Estimates for ideal, clean interfaces

Nb₅N₆(10-10) (P6₃/mcm)/WC(10-10) (P-6m2) interface; surrogate r2SCAN+rVV10; work of separation per unit area 3.73 J/m2